Crystal; Symmetry; Case; Method; Remark; Result
PtCoO2 on H-terminated diamond(110); -; -; ML-DFT-r2SCAN; -; specific interfacial energy -0.80 J m⁻²
CaO4Te; I4_1/a, #88; point defect Ca(Te); ML-DFT-HSE06; further charges may be stable; (0/1-) thermodynamic transition level above the valence band edge 1.79 eV
amorphous Zr51Al49 oxynitride with 49% N; -; -; ML-r2SCAN+rVV10; a learned potential made the glass; formation energy per atom -2.44 eV/atom
CCs7I6N; R3, #146; -; ML-DFT-r2SCAN; -; predicted energy gap 4.33 eV
Fr2Ga2As2O; C2/m; (112) surface, from the bulk band edges; ML-DFT-HSE06; -; ionization energy 4.03 eV
Zr3Al3Cr2Fe; P4mm; -; ML-DFT-r2SCAN; -; compression modulus 105 GPa
crystalline RuW on amorphous ZrO2; -; -; ML-DFT-r2SCAN; "a learned potential made the glass; this method failed a lab check"; Φm,eff 4.14 eV
non-crystalline Si34N15O6H45 (at.%, 2.318 g/cc); -; -; ML-r2SCAN+rVV10; a learned potential made the glass; formation energy per atom -0.46 eV/atom
MnSiYb; Pnma, #62; (001) facet; ML-DFT-PBEsol; -; E_vac − EF 3.03 eV
SrPa2O6; Pnma; Sr migration by the vacancy mechanism, charge: 2, path: the easiest; ML-HSE06 on a learned potential's paths; -; migration energy ΔEm 2.26 eV
Al7IrO48Y24; P1, #1; -; ML-DFT-r2SCAN; -; compression modulus 148 GPa
BeS; F-43m; -; ML-DFT-r2SCAN; without LO-TO splitting; highest-frequency Γ mode without LO–TO splitting 567 1/cm